ML estimates for possibly hypothetical materials.

TaN(100) contact to 1L-Bi2Se3 by ML-r2SCAN+rVV10 => unrelaxed work of separation 2.72 J/m²
Ca2N contact to 1L-HfSe2 by ML-r2SCAN+rVV10 => unrelaxed work of separation 1.83 J/m²
Zn(0001) contact to 1L-WSSe (S side down) by ML-r2SCAN+rVV10 => unrelaxed work of separation 0.45 J/m²
IrTe2 contact to 1L-SnS by ML-r2SCAN+rVV10 => unrelaxed work of separation 0.39 J/m²